Rough figures, taken from calculations and perturbed at random.

For indium incorporated in the film on the Si site surrounded by 4 Ti and 3 Si atoms (site 10) in wide sample 10 of silicon contacted with amorphous Ti0.50Si0.50, the segregation energy from the bulk at the approximate r²SCAN (Ansatz, unrelaxed) level of theory is -1.5 eV.
Property: segregation energy from the bulk; system: S substituting for Ge in the amorphous layer at the Ti0.50(Si,Ge)0.50/Si0.5Ge0.5 interface (site 3, coordinated by 4 Ti and 3 Si, wide sample 3); approximate r²SCAN (VASP, unrelaxed, k points: 3) value: about -1.66 eV.
The approximate HSE06 + spin-orbit coupling number for the segregation energy from the bulk of interstitial C in the amorphous film of an a-Ti0.50(Si,Ge)0.50/Si0.5Ge0.5 contact (site 2, 3 Ti, 1 Ge and 4 Si neighbors, sample 16) is -0.85 eV.
The approximate HSE06 + spin-orbit coupling prediction for the segregation energy from the bulk of Sb for Ge in the film (site 3, with 1 Ti and 3 Ge as neighbours) at a contact of amorphous Ti0.50(Si,Ge)0.50 on Si0.5Ge0.5, sample 11 is -1.29 eV.
The short answer is that the approximate HSE06 + spin-orbit coupling (Ansatz) segregation energy from the bulk for the P-doped a-Ti0.50Si0.50/Si contact (wide-cell sample 1, dopant on Si site 8 in plane 5, with 4 Si neighbors) is about -0.31 eV.
In the approximate HSE06 (VASP, unrelaxed, k points: 2, spin orbit: False) description of Sb_Si in the film at the a-Ti0.50Si0.50/Si interface (sample 4, site 1, neighbors: 1 Ti, 3 Si), the segregation energy from the bulk is -0.85 eV.
Next is a-Ti0.33Si0.67/Si (contact sample 2, dopant: As_Si, plane 2, site 1, NN: 4 Si), where approximate r²SCAN (VASP, relaxed) puts the segregation energy from the bulk at about -0.6 eV.
[approximate r²SCAN (VASP, unrelaxed, cutoff ev: 450, datasets: semicore, spin orbit: False)] The segregation energy from the bulk for sample 3 of the a-Ti0.62(Si,Ge)0.38/Si0.5Ge0.5 contact stack with Sb-for-Si substitution at film site 1 (next to 4 Ti and 3 Ge) is about -0.93 eV.
At the approximate r²SCAN (VASP, relaxed) level, the segregation energy from the bulk for Sn for Si in the film (site 9, with 8 Ti as neighbours) at a contact of amorphous Ti0.62Si0.38 on Si, sample 2 is 0.2 eV.
Note that the approximate r²SCAN (VASP, relaxed, spin orbit: False) segregation energy from the bulk for a-Mo0.33Si0.67/Si (contact sample 3, dopant: Sb_Si, plane 5, site 1, NN: 4 Si) is about -0.56 eV.
Approximate HSE06 + spin-orbit coupling puts the segregation energy from the bulk for Sn for Ge in plane 1 (site 3, with 3 Ti, 1 Ge and 2 Si as neighbours) at a contact of amorphous Ti0.62(Si,Ge)0.38 on Si0.5Ge0.5, sample 3 at -0.09 eV.
According to approximate r²SCAN (VASP, relaxed, k points: 4), the segregation energy from the bulk for a-Ti0.33(Si,Ge)0.67/Si0.5Ge0.5 contact sample 2 with B incorporated on Ge site 3 (layer 1, neighbouring atoms: 1 Ti, 2 Ge, 1 Si) equals about 0.37 eV.
Approximate r²SCAN (Ansatz, on VASP's structure, k points: 4) | Al for Si in plane 3 (site 1, with 4 Si as neighbours) at a contact of amorphous Ti0.50Si0.50 on Si, sample 2 | segregation energy from the bulk | -1.2 eV
The short answer is that the approximate r²SCAN (Ansatz, unrelaxed) segregation energy from the bulk for As for Si in plane 2 (site 1, with 4 Si as neighbours) at a contact of amorphous Ti0.33Si0.67 on Si, sample 2 is -0.6 eV.
The segregation energy from the bulk obtained with approximate r²SCAN (VASP, relaxed) for Ga_Si in layer 1 of the a-Ti0.50(Si,Ge)0.50/Si0.5Ge0.5 contact (wide sample 9, site 2, coordination: 1 Ti, 1 Ge, 3 Si) is -0.41 eV.
Method: approximate r²SCAN (VASP, relaxed); property: segregation energy from the bulk; structure: a-Zr0.50Si0.50/Si (contact sample 3, dopant: P_Si, plane 1, site 1, NN: 4 Si); value: about -0.40 eV.
What does approximate r²SCAN (VASP, relaxed) give for the segregation energy from the bulk of C for Si in plane 2 (site 1, with 2 Ge and 2 Si as neighbours) at a contact of amorphous Ti0.50(Si,Ge)0.50 on Si0.5Ge0.5, sample 17? -0.33 eV.
For a system consisting of Sb for Si in plane 2 (site 1, with 4 Si as neighbours) at a contact of amorphous Ti0.50Si0.50 on Si, sample 14, the approximate r²SCAN (VASP, relaxed) segregation energy from the bulk is -0.49 eV.
